{"formula": "NaBeAs", "sg": "P4/nmm", "case": "Be on the As site, in the growth that favours it most", "xc": "ML-r2SCAN with HSE06 band edges", "remark": "further charges may be stable", "midgap formation energy [eV]": 2.5}
{"formula": "lithium calcium silicate", "sg": "I4̄2m", "xc": "ML-r2SCAN+rVV10", "predicted E_gap [eV]": 6.2}
{"formula": "HfFe₁₁Co₄Ge₃₂", "sg": "F4̄3m", "xc": "ML-r2SCAN", "incompressibility [GPa]": 109}
{"formula": "Sr₂Pd₂Al", "sg": "C2/c", "xc": "ML-r2SCAN", "formation energy per atom [eV/atom]": -0.7}